Properties predicted by machine learning for known or invented materials.

Within ML-r2SCAN meta-GGA, AgIAl2O4 (P-6m2) is found to have an elastic stiffness constant C44 of 14.9 GPa.
Within ML-r2SCAN meta-GGA, N5NbV5 (C2/m) is found to have a spectral reflectance R(λ) at 633 nm of 61.7 %.
B6CoHg3 (R-3) was studied in ML-r2SCAN meta-GGA, where its inverse volume compressibility equals 95 GPa.
Within ML-r2SCAN+rVV10 with HSE06 band edges, Fm-3m MgO(100) on Pmc21 AlInN2(100) [wurtzite (11-20)] is found to have a conduction-band offset (film minus the substrate) of 2.26 eV.
Within ML-r2SCAN+U+rVV10, Br3Cl3Sn2U (P-4) is found to have a volume per atom of 31.0 Å³ per atom.
Within ML-r2SCAN with HSE06 band edges, the Al_Zn defect in SZn (P63mc) (remark: further charges may be stable) is found to have a transition level ε(+/0) measured down from the CBM of 0.04 eV.
Within ML-HSE06 hybrid DFT, CsPaCl6 (P3m1) is found to have an estimated smallest direct band-gap energy Eg,dir of 4.15 eV.
Within ML-r2SCAN+rVV10, As2BaSr (P-62m) is found to have a F_vib(1000 K) of -487 meV per atom.